Surrogate-model predictions

When a complex of a Ga-on-C substitution and an As-on-C substitution (Ga_{C}–As_{C}) in 4H-silicon carbide (P63mc) is calculated with ML-estimated hybrid DFT (HSE06), the binding energy (positive if they attract) (between neutral defects) is 2.27 eV. When W on Al's site next to interstitial N in alpha-Al2O3 (R-3c) is calculated with ML-estimated hybrid DFT (HSE06) (remark: shallow levels aren't counted), the transition level below conduction band (+1/0) is 4.18 eV. When a complex of Mn at an interstitial site and Cl at an interstitial site (Mn_{i}–Cl_{i}) in α-gallium nitride is calculated with ML-predicted hybrid DFT (HSE06), the binding energy (positive if they attract) (Cl_i(-1) + Mn_i(0) → Cl_i–Mn_i(-1)) is 0.65 eV. We ran estimated hybrid DFT (HSE06) on Ga on As's site next to Mn on Ga's site in zinc-blende GaAs (F-43m) and found that its binding energy (positive if they attract) (Ga_As(0) + Mn_Ga(-1) → Ga_As–Mn_Ga(-1)) is 0.93 eV.